Estimated by a model fitted to DFT

Calculations on Pm-3m Ni3Si(111) on Pm-3m Ti3AlC(100) with ML-predicted r2SCAN+rVV10 yield a work of separation of 3.76 J/m².
Calculations on a film of Ni<sub>3</sub>P(110) (I-4) on PtGe<sub>2</sub>(010) (Pnnm) with ML-predicted r2SCAN+rVV10 yield a work of separation of 2.33 J/m².
Calculations on Fm-3m PbSe(110) on Ibam SiSe2(010) with ML-predicted r2SCAN+rVV10 yield a work of separation of 0.29 J/m².
Calculations on a film of Cr<sub>3</sub>Si(100) (Pm-3n) on SiC(100) (F-43m) with ML-predicted r2SCAN+rVV10 (remark: this method failed a lab check: work of separation) yield a work of separation of 5.71 J/m².
With ML-predicted r2SCAN+rVV10, we obtain for a film of CdS(110) (F-43m) on CaSnO<sub>3</sub>(010) (Pnma) a work of separation of 0.67 J/m².
With ML-predicted r2SCAN+rVV10, we obtain for a film of Pt(100) (Fm-3m) on Sn(110) (I4<sub>1</sub>/amd) a work of separation of 3.79 J/m².
With ML-predicted r2SCAN+rVV10, we obtain for a film of GaAs(111)B (F-43m) on CdS(0001)B (P6<sub>3</sub>mc) a work of separation of 0.94 J/m².
With ML-predicted r2SCAN+rVV10, we obtain for a film of Ca<sub>3</sub>PN(100) (Pm-3m) on KHgF<sub>3</sub>(100) (Pm-3m) a work of separation of 3.95 J/m².
Calculations on a film of Ho(10-10) (P6<sub>3</sub>/mmc) on TiC(100) (Fm-3m) with ML-predicted r2SCAN+rVV10 yield a work of separation of 2.83 J/m².
Calculations on a film of BN(110) (F-43m) on Ba<sub>2</sub>HfS<sub>4</sub>(110) (I4/mmm) with ML-predicted r2SCAN+rVV10 yield a work of separation of 0.51 J/m².
With ML-predicted r2SCAN+rVV10, we obtain for a film of TiN(100) (Fm-3m) on Zr<sub>2</sub>Si(001) (I4/mcm) a work of separation of 3.09 J/m².
Calculations on a film of PtSn<sub>2</sub>(111) (Fm-3m) on Ga(001) (Cmce) with ML-predicted r2SCAN+rVV10 yield a work of separation of 1.25 J/m².